According to ML-r2SCAN meta-GGA, amorphous In46Te37Ga17 oxide (remark: a learned potential made the glass) has a static relative permittivity εr of 15.8.
According to ML-r2SCAN meta-GGA, amorphous Zr20Si20Te33Sb27 (remark: a learned potential made the glass) has a static relative permittivity εr of 24.2.
According to ML-r2SCAN meta-GGA, amorphous germanium-silicon-selenium (39 at.% Ge, 19 at.% Si and 42 at.% Se) (remark: a learned potential made the glass) has a static relative permittivity εr of 14.5.
According to ML-r2SCAN meta-GGA, amorphous Ta16.5Te10.2Nb3.3O70 (remark: a learned potential made the glass) has a static relative permittivity εr of 21.0.
According to ML-r2SCAN meta-GGA, amorphous hafnium-silicon-nitrogen (23 at.% Hf, 51 at.% Si and 26 at.% N, mass density 3.017 g cm⁻³) (remark: a learned potential made the glass) has a static relative permittivity εr of 17.7.
According to ML-r2SCAN meta-GGA, amorphous antimony-selenium-sulfur (16 at.% Sb, 38 at.% Se and 46 at.% S) (remark: a learned potential made the glass) has a static relative permittivity εr of 11.5.
According to ML-r2SCAN meta-GGA, amorphous Hf54Si20Ta15Zr11 oxide (remark: a learned potential made the glass) has a static relative permittivity εr of 15.1.
According to ML-r2SCAN meta-GGA, amorphous Al24.1Si17.4O33.3N25.1 (remark: a learned potential made the glass) has a static relative permittivity εr of 8.4.